Approximate values from a learned model for materials that may not exist (not calculations):

1. β-Ga2O3(001) with a TaRh3 overlayer: ML-r2SCAN with HSE06 band edges (remark: this method failed a lab check) electron Schottky barrier 0.52 eV
2. GdSi on AlGaAs2(110): ML-r2SCAN with HSE06 band edges (remark: this method failed a lab check; 4f levels left out) electron Schottky barrier 0.75 eV
3. MoRh3 on InAlAs2(110): ML-r2SCAN with HSE06 band edges (remark: this method failed a lab check) electron Schottky barrier 0.52 eV
4. c-BN(001) with an Er3Si5 overlayer: ML-r2SCAN with HSE06 band edges (remark: this method failed a lab check; 4f levels left out) electron Schottky barrier 3.35 eV
5. ZnTe(001) with a V2H overlayer: ML-r2SCAN with HSE06 band edges (remark: this method failed a lab check) electron Schottky barrier 1.26 eV
6. AlN(10-10) with a C49-TiSi2 overlayer: ML-r2SCAN with HSE06 band edges (remark: this method failed a lab check) electron Schottky barrier 2.31 eV
7. WRh3 on Ge(001): ML-r2SCAN with HSE06 band edges (remark: this method failed a lab check) electron Schottky barrier 0.62 eV
8. LaRh3 on 6H-SiC(000-1): ML-r2SCAN with HSE06 band edges (remark: this method failed a lab check) electron Schottky barrier 1.11 eV
9. In2AsP(001) with a Sc2Pt overlayer: ML-r2SCAN with HSE06 band edges (remark: this method failed a lab check) electron Schottky barrier -0.23 eV
10. HfSi2 on GaN(000-1): ML-r2SCAN with HSE06 band edges (remark: this method failed a lab check) electron Schottky barrier 0.90 eV
11. Li on 3C-SiC(001): ML-r2SCAN with HSE06 band edges (remark: this method failed a lab check) electron Schottky barrier 0.42 eV
12. CdSe(10-10) with a Pt2Si overlayer: ML-r2SCAN with HSE06 band edges (remark: this method failed a lab check) electron Schottky barrier 0.10 eV
13. BaSi6 on AlAs(001): ML-r2SCAN with HSE06 band edges (remark: this method failed a lab check) electron Schottky barrier 0.85 eV
14. SiGe(001) with a Zr3Si2 overlayer: ML-r2SCAN with HSE06 band edges (remark: this method failed a lab check) electron Schottky barrier 0.46 eV
15. 3C-SiC(110) with a PtBi2 overlayer: ML-r2SCAN with HSE06 band edges (remark: this method failed a lab check) electron Schottky barrier 0.71 eV
16. GaN(0001) with a WP2 overlayer: ML-r2SCAN with HSE06 band edges (remark: this method failed a lab check) electron Schottky barrier 0.83 eV
17. 4H-SiC(0001) with a ZrRu2 overlayer: ML-r2SCAN with HSE06 band edges (remark: this method failed a lab check) electron Schottky barrier 1.09 eV
18. InAlAs2(001) with a PdSn3 overlayer: ML-r2SCAN with HSE06 band edges (remark: this method failed a lab check) electron Schottky barrier 0.61 eV
19. β-Ga2O3(001) with an YPt2 overlayer: ML-r2SCAN with HSE06 band edges (remark: this method failed a lab check) electron Schottky barrier 0.11 eV
20. Mo3S4 on 6H-SiC(000-1): ML-r2SCAN with HSE06 band edges (remark: this method failed a lab check) electron Schottky barrier 1.39 eV
21. NbPt2 on InAlP2(110): ML-r2SCAN with HSE06 band edges (remark: this method failed a lab check) electron Schottky barrier 1.10 eV
22. InAs(001) with a TiRu overlayer: ML-r2SCAN with HSE06 band edges (remark: this method failed a lab check) electron Schottky barrier -0.41 eV
23. GaN(000-1) with a ZrIr3 overlayer: ML-r2SCAN with HSE06 band edges (remark: this method failed a lab check) electron Schottky barrier 1.42 eV
24. MgAu on ZnO(10-10): ML-r2SCAN with HSE06 band edges (remark: this method failed a lab check) electron Schottky barrier -0.14 eV